Output of a DFT surrogate for possibly hypothetical materials (not first-principles results).

tetragonal Mg2Sc3Y in P4/mmm; ML-DFT (r2SCAN); C33 60 GPa
Pd4CoSb in Cmmm; ML-DFT (r2SCAN); C33 219 GPa
trigonal NiCa3Sb2O9 in P-3m1; ML-r2SCAN+U; C33 273 GPa
monoclinic AlCu2La5 in Pm; ML-DFT (r2SCAN); C33 55 GPa
monoclinic Ni2Co2Ga3PaSr2 in Pm; ML-DFT (r2SCAN); C33 94 GPa
tetragonal Sn4Mg4Ba in P4_2/nmc; ML-DFT (r2SCAN); C33 68 GPa
orthorhombic NbCa5N4F2 in Amm2; ML-DFT (r2SCAN); C33 115 GPa
hexagonal InBa4Ge8N8 in P6_3mc; ML-DFT (r2SCAN); C33 134 GPa
triclinic C14H18F6N2O2 in P-1; ML-r2SCAN+rVV10; C33 26 GPa
tetragonal Pt2Ru2Ca in I4/mmm; ML-DFT (r2SCAN); C33 248 GPa
Sc4Fe in I4/m; ML-DFT (r2SCAN); C33 87 GPa
orthorhombic Pt2CoNb in Pmmn; ML-DFT (r2SCAN); C33 397 GPa
trigonal Cd4ZnCa3S8 in P-3m1; ML-r2SCAN+rVV10; C33 116 GPa
AuMnPd6 in P4/mmm; ML-DFT (r2SCAN); C33 206 GPa
triclinic Rh4Ga7ScY3F in P-1; ML-DFT (r2SCAN); C33 158 GPa
Sr5Ho8Mn4O21 in I4/m; ML-r2SCAN+U; C33 248 GPa
tetragonal Zn5Hf4Y in P4/mmm; ML-DFT (r2SCAN); C33 147 GPa
tetragonal AlY2 in I4/mcm; ML-DFT (r2SCAN); C33 77 GPa
rhombohedral VTaTiC2 in R3m; ML-DFT (r2SCAN); C33 465 GPa
tetragonal Fe4Ti4Si7 in I4/mmm; ML-DFT (r2SCAN); C33 360 GPa
W5RhSe in P4/mmm; ML-DFT (r2SCAN); C33 210 GPa
tetragonal AlBi4S3 in I4/mmm; ML-r2SCAN+rVV10; C33 110 GPa
tetragonal Ni2Co2Ba3Ge16 in I4/mmm; ML-DFT (r2SCAN); C33 125 GPa
WZn5Cu2 in I4/mmm; ML-DFT (r2SCAN); C33 183 GPa
rhombohedral IrNiIn3ZnCa2 in R-3m; ML-DFT (r2SCAN); C33 99 GPa
tetragonal MoSnNi5 in P4/mmm; ML-DFT (r2SCAN); C33 254 GPa
orthorhombic In4Pd2CeSr in Amm2; ML-DFT (r2SCAN); C33 87 GPa
tetragonal Au17Pt9HgAg29 in I4/mmm; ML-DFT (r2SCAN); C33 169 GPa
hexagonal BaRbClF3 in P6_122; ML-DFT (r2SCAN); C33 56 GPa
orthorhombic Ga2YbO4 in Cmcm; ML-DFT (r2SCAN); C33 297 GPa
NbVFe3 in Cmcm; ML-DFT (r2SCAN); C33 271 GPa
hexagonal La3SbN in P6_3/mmc; ML-r2SCAN+rVV10; C33 114 GPa